Machine-learning estimates for materials that may not exist (not first-principles results):

Q: What does an ML model of a dielectric-dependent hybrid + spin-orbit coupling give for the junction between KTaO3 and LaAl0.75In0.25O3, pseudomorphic on SrTiO3(001) (remark: this method failed a lab check)?
A: The VBM of KTaO3 relative to LaAl0.75In0.25O3 is -0.14 eV.

Q: What does ML-r2SCAN+rVV10 with HSE06 band edges give for I-42m Cu2ZnSiTe4(103) on I4/mmm Ba2SnO4(001)?
A: The VBM of Cu2ZnSiTe4 relative to Ba2SnO4 is 2.03 eV.

Task: estimate the ML-r2SCAN+U on a learned potential's paths result for Cd migration by the interstitial mechanism in CdPSi2O6 [C2/c] (charge: 1, path: the easiest).
Answer: migration barrier 0.68 eV

Q: What does ML-DFT-r2SCAN give for the (0001) surface of MgPd2Ga [P63/mmc]?
A: The vacuum work function is 3.38 eV.

Task: estimate the ML model of a dielectric-dependent hybrid + spin-orbit coupling result for NaSbO3/BaTiO3 on BaSn0.5Ge0.5O3(001) (remark: this method failed a lab check).
Answer: VBM of NaSbO3 relative to BaTiO3 -0.76 eV

Task: estimate the ML-r2SCAN+rVV10 result for the (0001) facet of trigonal lithium titanium sulfide (LiTi2S4) [#164].
Answer: vacuum work function 5.33 eV

Task: estimate the ML-DFT-r2SCAN result for the (010) facet of orthorhombic Ba-Au-Ga compound BaAu3Ga2 [#63].
Answer: surface energy γ 0.71 J/m^2

Task: estimate the ML-r2SCAN+U result for monoclinic BaNi(SO4)2 [#12].
Answer: predicted band gap 4.50 eV

Q: What does ML-r2SCAN+U give for triclinic potassium manganese sulfide (KMn8S16) [#1]?
A: The predicted band gap is 0.07 eV.

Task: estimate the ML-DFT-r2SCAN result for the (211) facet of tetragonal K2NaOCl [#123].
Answer: surface energy γ 0.35 J/m^2

Task: estimate the ML-r2SCAN+rVV10 result for melt-quenched amorphous GeSbTeSe (atomic ratio Ge:Sb:Te:Se = 22:20:16:42) (remark: a learned potential made the glass).
Answer: per-atom formation energy -0.10 eV/atom

Q: What does ML-r2SCAN+rVV10 give for melt-quenched amorphous Zn16.9Si16.1Ga5.6Al1.6O59.8 (remark: a learned potential made the glass)?
A: The Young's modulus (Y) is 80 GPa.

Task: estimate the ML-r2SCAN+rVV10 with HSE06 band edges result for an YVO4(100) [I41/amd]/As2Te3(001) [C2/m] heterostructure.
Answer: VBM of YVO4 relative to As2Te3 -3.63 eV

Task: estimate the ML-DFT-r2SCAN result for cubic strontium lanthanum niobium oxide (Sr2LaNbO6) [#225].
Answer: electron effective mass 0.84 m_e

Task: estimate the ML-DFT-r2SCAN result for orthorhombic Y-Ru-Zn compound YRuZn11 [#25].
Answer: E_f -0.21 eV/atom

Q: What does ML-DFT-r2SCAN give for Mn12RuSn3 [Im-3m]?
A: The free-carrier plasma frequency is 2.94 eV.

Q: What does ML-r2SCAN+rVV10 give for the (001) facet of tetragonal Cs2UO4 (cesium uranate) [#139]?
A: The IP is 3.45 eV.

Q: What does ML-r2SCAN+rVV10 give for AlN(11-20) [P63mc]/GeO2(100) [P42/mnm] (remark: this method failed a lab check)?
A: The ideal work of separation (W_sep) is 1.75 J/m^2.

Q: What does ML-DFT-r2SCAN give for the WC/AlN(10-10) interface?
A: The specific interfacial energy is 3.90 J/m^2.

Task: estimate the ML-r2SCAN with HSE06 band edges result for N_S in tetragonal AgInS2 (silver indium sulfide) [#122] (remark: further charges may be stable).
Answer: (0/-1) level relative to the valence band maximum 0.68 eV

Q: What does ML-DFT-HSE06 give for tetragonal cobalt iridium phosphide (CoIrP) [#129]?
A: The predicted band gap is 0.00 eV.

Q: What does ML-r2SCAN+rVV10 give for trigonal Ba2ZnIn3Bi2Sb [#156]?
A: The shear modulus μ is 20.0 GPa.

Q: What does ML-DFT-r2SCAN give for the (113) facet of tetragonal hafnium antimonide (Hf2Sb) [#129]?
A: The surface energy γ is 1.40 J/m^2.

Q: What does ML-DFT-r2SCAN give for neutral V_Sr in orthorhombic Sr-Pt-In compound SrPt3In3 [#59] (strontium chemical potential at its upper limit)?
A: The ΔE_f is 3.53 eV.

Q: What does ML-DFT-r2SCAN give for monoclinic Li2TiO3 (lithium metatitanate) [#15]?
A: The ε_∞ is 4.40.

Task: estimate the ML-DD-RSH-CAM result for W_Nb in orthorhombic ScNbO4 (scandium niobate) [#30] (remark: further charges may be stable).
Answer: (+1/0) level relative to the valence band maximum 4.18 eV

Q: What does ML-r2SCAN with HSE06 band edges give for V_Ga in orthorhombic CuGaTeS [#24] (at the allowed chemical potentials that minimize its formation energy) (remark: further charges may be stable)?
A: The E_form (E_F at midgap) is 1.43 eV.

Task: estimate the ML-DFT-r2SCAN result for PdPu7O16 [P-1].
Answer: predicted band gap 0.35 eV

Task: estimate the ML model of a dielectric-dependent hybrid + spin-orbit coupling result for the junction between β-Al0.25In0.5Ga1.25O3 and β-Al0.75In0.5Ga0.75O3, pseudomorphic on β-Ga2O3(001) (remark: this method failed a lab check).
Answer: VBM of β-Al0.25In0.5Ga1.25O3 relative to β-Al0.75In0.5Ga0.75O3 0.08 eV

Q: What does ML-r2SCAN+rVV10 give for the (010) facet of orthorhombic potassium magnesium telluride (K2MgTe2) [#72]?
A: The IP is 4.25 eV.

Q: What does ML-r2SCAN+rVV10 give for melt-quenched amorphous Al31.8Mg13.6O40.9N13.6 (remark: a learned potential made the glass)?
A: The Young's modulus (Y) is 159 GPa.

Q: What does ML-DFT-HSE06 give for hexagonal calcium aluminum arsenide (CaAl2As2) [#194]?
A: The predicted band gap is 0.69 eV.